ML estimates for known or invented materials:

1. LaPtGa (P2₁3): ML-DFT (r2SCAN) hydrostatic bulk modulus 91 GPa
2. Cu₂BaZn₃ (P3): ML-DFT (r2SCAN) hydrostatic bulk modulus 55 GPa
3. Hf₆VBi₂ (P6̄2m): ML-DFT (r2SCAN) hydrostatic bulk modulus 109 GPa
4. W₄ZnSn (I422): ML-DFT (r2SCAN) hydrostatic bulk modulus 234 GPa
5. PtAs₃ (Im3̄): ML-DFT (r2SCAN) hydrostatic bulk modulus 113 GPa
6. Lu3CrSn2Sb3O14 (Pm-3m): ML-r2SCAN+U hydrostatic bulk modulus 159 GPa
7. La8NbGa2Ag5 (R3m): ML-DFT (r2SCAN) hydrostatic bulk modulus 50 GPa
8. Sr₇Ti₂₁Si₂Au₁₂C₂₁ (P3̄m1): ML-DFT (r2SCAN) hydrostatic bulk modulus 122 GPa
9. NiCo₂Ge₂ (Pmma): ML-DFT (r2SCAN) hydrostatic bulk modulus 186 GPa
10. Ce₅Cu₁₉P₁₂ (P1): ML-DFT (r2SCAN) hydrostatic bulk modulus 112 GPa
11. Ba3Ni4Zn7 (C2/m): ML-DFT (r2SCAN) hydrostatic bulk modulus 48 GPa
12. AlV₂GaW₄S₁₆ (Cmm2): ML-r2SCAN+rVV10 hydrostatic bulk modulus 36 GPa